These calculated values have been blurred a little, so none is exact

compound; space group; system; functional; remark; result
monoclinic ZrO2; P21/c; La on Zr's site next to Ta on Zr's site; approximate HSE06 hybrid DFT; -; association energy for neutral defects (positive if bound) 3.93 eV
hafnon (HfSiO4); -; hafnium-site yttrium complexed with hafnium-site yttrium (Y(Hf)–Y(Hf)); approximate HSE06 hybrid DFT; -; association energy for Y(Hf)^{-} + Y(Hf)^{0} ⇌ (Y(Hf)–Y(Hf))^{-} (positive if bound) 0.3 eV
monoclinic HfO2; -; hafnium-site titanium complexed with a nitrogen interstitial (Ti(Hf)–N(i)); approximate HSE06 hybrid DFT; "Ti_Hf–N_i(-3) can rearrange into a lower defect; Ti_Hf–N_i can rearrange into a lower defect; N_i(-3) can rearrange into a lower defect; the host may rearrange around N_i(-3); N_i can rearrange into a lower defect"; association energy for Ti(Hf)^{0} + N(i)^{3-} ⇌ (Ti(Hf)–N(i))^{3-} (positive if bound) 0.79 eV
Si2N2O; Cmc21; F on O's site next to F on O's site; approximate HSE06 hybrid DFT; the host may rearrange around F_O(0); association energy for neutral defects (positive if bound) 1.78 eV
AlN; -; aluminum-site germanium complexed with nitrogen-site sulfur (Ge(Al)–S(N)); approximate HSE06 hybrid DFT; -; association energy for Ge(Al)^{-} + S(N)^{+} ⇌ (Ge(Al)–S(N))^{0} (positive if bound) 1.39 eV
α-quartz SiO2; P3221; S on O's site next to interstitial O; approximate HSE06 hybrid DFT; "S_O–O_i(+2) has rearranged away from the named sites; the host may rearrange around S_O–O_i(+2)"; association energy for S(O)^{+} + O(i)^{+} ⇌ (S(O)–O(i))^{2+} (positive if bound) 3.34 eV
beta-Ga2O3; -; gallium-site iron complexed with oxygen-site nitrogen (Fe(Ga)–N(O)); approximate HSE06 hybrid DFT; "the host may rearrange around Fe_Ga–N_O(+4); Fe_Ga–N_O(+4) may not be converged"; association energy for Fe(Ga)^{0} + N(O)^{4+} ⇌ (Fe(Ga)–N(O))^{4+} (positive if bound) 0.1 eV
GaN; -; gallium-site lithium complexed with nitrogen-site oxygen (Li(Ga)–O(N)); approximate HSE06 hybrid DFT; -; association energy for E_F at midgap (positive if bound) 1.67 eV
zinc-blende InP; F-43m; Be on In's site next to Mg on In's site; approximate HSE06 hybrid DFT; -; association energy for neutral defects (positive if bound) 0.01 eV
4H-SiC; -; silicon-site aluminum complexed with silicon-site vanadium; approximate HSE06 hybrid DFT; -; association energy for E_F at the CBM (positive if bound) -0.57 eV
ZnO; -; zinc-site indium complexed with oxygen-site sulfur (In(Zn)–S(O)); approximate HSE06 hybrid DFT; -; association energy for neutral defects (positive if bound) -0.48 eV
hexagonal La2O3; P-3m1; Hf on La's site next to Y on La's site; approximate HSE06 hybrid DFT; -; association energy for Hf(La)^{-} + Y(La)^{0} ⇌ (Hf(La)–Y(La))^{-} (positive if bound) -0.07 eV